Read every value below as a machine-learned estimate of what the stated method would give, not as a calculation or measurement. Some random noise has been added.

For rock salt-type KCl(001) covered first with S at a dose of 5.1e14 cm^-2 and then with Sb(0001) (remark: this method failed a lab check: a work of adhesion's change between two substrates), the relaxed separation work at the ML-r2SCAN+rVV10 level of theory is 0.4 J/m².
Turning to Mg on a host lattice site at the junction of Ni3Ge and SiGe(001) (remark: an idealized interface), the ML-r2SCAN segregation energy per dopant atom amounts to -1.8 eV.
Within ML-HSE06, the incremental binding energy (separate cluster and interstitial minus the combined complex, all neutral) for Al at an interstitial site attached to a vacancy decorated with four Ge on adjacent substitutional sites in Si (Fd-3m) comes to about 5.6 eV.
The binding energy obtained with ML-HSE06 for the nearest-neighbour configuration of Sb on the Mo sublattice and an extra Li atom on the monolayer in monolayer MoTe2 (remark: all defects neutral) is 1.47 eV.
Here the work of separation for orthorhombic perovskite-type LaGaO3(010) coated with Ag(111), with S at a coverage of 1/2 ML at the boundary (remark: not checked against measurements) is given by ML-r2SCAN as 0.9 J/m2.
Applied to one F atom in an interstitial position added to a vacancy decorated with two C on adjacent substitutional sites in Ge, ML-HSE06 gives the capture energy (drop in energy on adding one neutral interstitial to the neutral cluster) as 2.4 eV.
Within the ML-r2SCAN+rVV10 approximation, the work of adhesion (energy per area to part the interface into relaxed surfaces, leaving the impurity where the energy is lower) for the interface between Re(0001) and molybdenum disilicide-type MoSi2(001) containing F impurities at 4.2e14 cm⁻² (remark: this method has passed no lab check, and failed one on pairs that react) takes the value 2.0 J/m².
Note that the ML-r2SCAN segregation energy (energy change on moving the dopant from inside the semiconductor to its most stable interface site) for the TaC/Si(001) interface with an extra Pd atom between lattice sites (remark: an idealized interface) is about -2.1 eV.
Note on an interface holding a sheet density of 1.4e15 H atoms per cm² between NiAl(110) and anti-CdI2-type Ta2C(01-11) (remark: this method has passed no lab check, and failed one on pairs that react): work of adhesion (energy per area to part the interface into relaxed surfaces, leaving the impurity where the energy is lower) with ML-r2SCAN+rVV10 is about 2.07 J/m2.
Q: What is the ML-r2SCAN+rVV10 relaxed work of separation for the Pt(111)-on-A-type sesquioxide-type La2O3(0001) interface carrying 9.6 atoms/nm² of B (remark: this method failed a lab check: a work of adhesion's change between two substrates)? A: about 2.52 J/m2.
Our ML-HSE06 estimate of the defect-pair binding energy (all species neutral, positive for attraction) for Cl substituting for Se and an interstitial Pt atom in adjacent positions in the ZnSe lattice is 1.20 eV.
For a system consisting of Sn(100) in contact with GaN(10-10) (wurtzite structure) across an interface containing P impurities at 1.0e15 cm⁻² (remark: this method failed its lab check), the ML-r2SCAN+rVV10 work of separation (relaxed separated slabs minus the joined interface, per unit area, with the impurity on its preferred side) is about 0.9 J/m².
